SnOHCl in P-1 by ML-r2SCAN+rVV10 (remark: without LO-TO splitting) => top optical phonon 3775 cm⁻¹
Ag2BaGeS4 in Pmm2 by ML-r2SCAN+rVV10 (remark: without LO-TO splitting) => top optical phonon 406 cm⁻¹